Provenance: each value below was estimated by a machine-learned model emulating the named method, and none was calculated or measured. Some random noise has been added.

The ML-r2SCAN value of the interfacial segregation energy (energy at the preferred interface site, taking the semiconductor interior as zero) for one vanadium atom in an interstitial position at the CoSi/Ge(111) interface (remark: an idealized interface) is about -2.6 eV.
For a single Be atom replacing Ge at the junction of Yb and Ge(110) (remark: an idealized interface), the minimum segregation energy (interface minus semiconductor interior, at the most favourable site) expected from ML-r2SCAN is -0.9 eV.
For the minimum segregation energy (interface minus semiconductor interior, at the most favourable site) of P occupying one Ge site in the interfacial region of V3Si/Ge(110) (remark: an idealized interface), ML-r2SCAN yields about -2.1 eV.
In this work, the bulk-to-interface transfer energy (dopant energy at the best interface site minus that in the semiconductor) for a single S interstitial at the buried interface of amorphous CaO-covered Si(001) (remark: an idealized interface; a learned potential made the glass) at the ML-r2SCAN level is about -1.8 eV.
Next is one Co atom in an interstitial position at an interface site in the Ta3Sn/Si(110) stack (remark: an idealized interface), where ML-r2SCAN puts the segregation energy (best interface site versus semiconductor bulk, negative values favour pile-up) at -3.1 eV.
Question: For substitutional In placed at the CuAl2 (relaxed from COD 9012196)-on-Ge(110) interface (remark: an idealized interface), what is the dopant segregation energy (best interface site relative to the semiconductor interior, negative if the interface is preferred) in ML-r2SCAN? Answer: -0.6 eV.
The predicted interface segregation energy (lowest-energy interface site minus semiconductor bulk site) for Zn on Si(111) with Sc at an interstitial site at the interface (remark: an idealized interface), using ML-r2SCAN, is about -2.3 eV.
Method: ML-r2SCAN; property: dopant segregation energy; structure: the vanadium interstitial at the Mo/Ge(001) interface (remark: an idealized interface); value: -2.7 eV.
What does ML-r2SCAN give for the dopant segregation energy (best interface site relative to the semiconductor interior, negative if the interface is preferred) of an extra H atom between lattice sites located at the Si(111)/Lu (hcp) boundary (remark: an idealized interface)? about -1.5 eV.
Question: For TaCr2 on Si(111) with an extra Pd atom between lattice sites at the interface (remark: an idealized interface), what is the interfacial segregation energy (energy at the preferred interface site, taking the semiconductor interior as zero) in ML-r2SCAN? Answer: -1.8 eV.
The table lists the ML-r2SCAN dopant segregation energy (best interface site relative to the semiconductor interior, negative if the interface is preferred) for interstitial Pt where amorphous Hf0.5Zr0.5O1.45N0.36 meets Si(001) (remark: an idealized interface; a learned potential made the glass) as about -1.1 eV.
The ML-r2SCAN number for the segregation energy of substitutional N at the plane of contact between GdSi and SiGe(110) (remark: an idealized interface) is -3.2 eV.
Our ML-r2SCAN estimate of the segregation energy (best interface site versus semiconductor bulk, negative values favour pile-up) for one Au atom in an interstitial position at the interface of Si(001) with an overlayer of CuSe2 (remark: an idealized interface) is -2.4 eV.
Next is the YIr (relaxed from COD 1523282)/Si(001) interface with the N_Si substitutional defect (remark: an idealized interface), where ML-r2SCAN puts the interface segregation energy (referenced to the dopant inside the semiconductor, negative if the best interface site attracts it) at -1.93 eV.
The ML-r2SCAN number for the best-site segregation energy of an extra Cu atom between lattice sites placed at the amorphous Ta0.8Zr0.2O2.4-on-SiGe3(001) interface (remark: an idealized interface; a learned potential made the glass) is -0.6 eV.
Entry for Ge on the Si sublattice at the interface of Si(110) with an overlayer of Mo3Ga (remark: an idealized interface): ML-r2SCAN segregation energy (negative when the best interface site is more stable than a site inside the semiconductor) = 0.0 eV.
The best-site segregation energy obtained with ML-r2SCAN for Al occupying one Si site at the W (bcc)/Si(111) interface (remark: an idealized interface) is -0.62 eV.
The value we adopt for the ML-r2SCAN energy of segregation (dopant at the optimal interface site minus dopant in the semiconductor) of B on a host lattice site at the SiGe(110) face beneath a layer of Zr2Si (remark: an idealized interface) is about -1.3 eV.
